Machine-learning estimates, not calculations

Crystal & Functional & Remark & Result \\
\hline
P4/mbm YB4(001) on Pm-3m SmRh(100) & ML-estimated r²SCAN+rVV10 & - & work per unit area to separate the interface into two free surfaces 4.56 J m⁻² \\
TiAl(101) on Pt-ended PtCoO2(0001) (delafossite structure) & ML-estimated r²SCAN+rVV10 & this method has passed no lab check, and failed one on pairs that react & reversible work per unit area to separate the interface into two free surfaces 6.53 J m⁻² \\
Pm$\bar{3}$m BaMoO$_3$(110)/F$\bar{4}$3m BN(110) interface & ML-estimated r²SCAN+rVV10 & this method failed a lab check: work of separation & work per unit area to separate the interface into two free surfaces 1.52 J m⁻² \\
P-3m1 Ti2O(10-10) on Fm-3m Au(100) & ML-estimated r²SCAN+rVV10 & - & work per unit area to separate the interface into two free surfaces 4.2 J m⁻² \\
P$\bar{6}$2m TaN(10$\bar{1}$0)/P$\bar{3}$m1 Pd$_3$P$_2$S$_8$(0001) interface & ML-estimated r²SCAN+rVV10 & this method failed a lab check: work of separation & work per unit area to separate the interface into two free surfaces 1.74 J m⁻² \\
P4$_2$/mnm RuO$_2$(100)/Cmcm VB(010) interface & ML-estimated r²SCAN+rVV10 & - & work per unit area to separate the interface into two free surfaces 5.29 J m⁻² \\
film of Be(0001) on C49-type TiSi$_2$(111) & ML-estimated r²SCAN+rVV10 & this method has passed no lab check, and failed one on pairs that react & reversible work per unit area to separate the interface into two free surfaces 2.09 J m⁻² \\
P4/mmm CoPt(001)/Pm$\bar{3}$n Mo$_3$Ge(100) interface & ML-estimated r²SCAN+rVV10 & - & work per unit area to separate the interface into two free surfaces 4.34 J m⁻² \\
F$\bar{4}$3m ZnTe(110)/Fd$\bar{3}$m La$_2$Hf$_2$O$_7$(110) interface & ML-estimated r²SCAN+rVV10 & - & work per unit area to separate the interface into two free surfaces 0.48 J m⁻² \\
Rh(111) on MgF2(100) (rutile structure) & ML-estimated r²SCAN+rVV10 & this method failed a lab check: a work of adhesion's change between two substrates & reversible work per unit area to separate the interface into two free surfaces 0.45 J m⁻² \\
I4/mmm WSi2(101) on Fm-3m SrF2(111) & ML-estimated r²SCAN+rVV10 & this method failed a lab check: work of separation & work per unit area to separate the interface into two free surfaces 0.44 J m⁻² \\
RuAl(110) on Si2N2O(110) (sinoite structure) & ML-estimated r²SCAN+rVV10 & this method failed its lab check & reversible work per unit area to separate the interface into two free surfaces 2.1 J m⁻² \\
Pnma NiGe(101)/Fm$\bar{3}$m Cu(100) interface & ML-estimated r²SCAN+rVV10 & - & work per unit area to separate the interface into two free surfaces 2.93 J m⁻² \\
I4/mcm CoSn$_2$(101)/P6$_3$/mmc Dy(0001) interface & ML-estimated r²SCAN+rVV10 & - & work per unit area to separate the interface into two free surfaces 2.6 J m⁻² \\
Fm$\bar{3}$m K$_2$S(110)/P2$_1$/m ZrSe$_3$(001) interface & ML-estimated r²SCAN+rVV10 & - & work per unit area to separate the interface into two free surfaces 0.35 J m⁻² \\
Cmcm BaPd(010) on F-43m ScPtSb(110) & ML-estimated r²SCAN+rVV10 & this method failed a lab check: work of separation & work per unit area to separate the interface into two free surfaces 1.26 J m⁻² \\
P63/mmc LiNbO2(0001) on Fm-3m YN(100) & ML-estimated r²SCAN+rVV10 & - & work per unit area to separate the interface into two free surfaces 0.88 J m⁻² \\
I4/mmm Ca$_4$Sb$_2$O(001)/Pcca BiGaO$_3$(001) interface & ML-estimated r²SCAN+rVV10 & - & work per unit area to separate the interface into two free surfaces 0.7 J m⁻² \\
I4$_1$md NbP(001)/P2$_1$/c Pt$_5$Se$_4$(001) interface & ML-estimated r²SCAN+rVV10 & - & work per unit area to separate the interface into two free surfaces 3.01 J m⁻² \\
film of K(110) on B-terminated AlB$_2$(0001) & ML-estimated r²SCAN+rVV10 & this method has passed no lab check, and failed one on pairs that react & reversible work per unit area to separate the interface into two free surfaces 1.51 J m⁻² \\
film of La(001) on Si$_2$N$_2$O(110) & ML-estimated r²SCAN+rVV10 & this method failed its lab check & reversible work per unit area to separate the interface into two free surfaces 2.53 J m⁻² \\
K(110) on MgWO4(010) (wolframite structure) & ML-estimated r²SCAN+rVV10 & this method failed a lab check: a work of adhesion's change between two substrates & reversible work per unit area to separate the interface into two free surfaces 0.56 J m⁻² \\
Fm$\bar{3}$m Cu(111)/Fm$\bar{3}$m Li$_2$S(110) interface & ML-estimated r²SCAN+rVV10 & this method failed a lab check: work of separation & work per unit area to separate the interface into two free surfaces 1.01 J m⁻² \\
Fm$\bar{3}$m Ag(111)/C2/c MgGeO$_3$(110) interface & ML-estimated r²SCAN+rVV10 & this method failed a lab check: work of separation & work per unit area to separate the interface into two free surfaces 0.64 J m⁻² \\
Fm$\bar{3}$m HfN(100)/Cmcm ZrSi$_2$(010) interface & ML-estimated r²SCAN+rVV10 & - & work per unit area to separate the interface into two free surfaces 2.66 J m⁻² \\
P63/mmc Zr(0001) on P63mc BeO(0001)B & ML-estimated r²SCAN+rVV10 & this method failed a lab check: work of separation & work per unit area to separate the interface into two free surfaces 1.64 J m⁻² \\
Pnma Cr$_3$C$_2$(101)/Cmc2$_1$ BaMgF$_4$(010) interface & ML-estimated r²SCAN+rVV10 & this method failed a lab check: work of separation & work per unit area to separate the interface into two free surfaces 0.84 J m⁻² \\
P-3m1 Sb2Te(0001) on P4/mmm PdHg(101) & ML-estimated r²SCAN+rVV10 & - & work per unit area to separate the interface into two free surfaces 1 J m⁻² \\
R$\bar{3}$c Cr$_2$O$_3$(01$\bar{1}$2)/Fm$\bar{3}$m Cs$_2$ZrCl$_6$(100) interface & ML-estimated r²SCAN+rVV10 & - & work per unit area to separate the interface into two free surfaces 0.29 J m⁻² \\
film of Hf(0001) on Ti-terminated PbTiO$_3$(100) & ML-estimated r²SCAN+rVV10 & this method failed a lab check: a work of adhesion's change between two substrates & reversible work per unit area to separate the interface into two free surfaces 3.11 J m⁻² \\
P6$_3$/mmc VP(10$\bar{1}$0)/Pmn2$_1$ WTe$_2$(001) interface & ML-estimated r²SCAN+rVV10 & - & work per unit area to separate the interface into two free surfaces 0.38 J m⁻² \\
Pnma Cr$_3$C(001)/Cmcm TiSi$_2$(001) interface & ML-estimated r²SCAN+rVV10 & - & work per unit area to separate the interface into two free surfaces 4.69 J m⁻² \\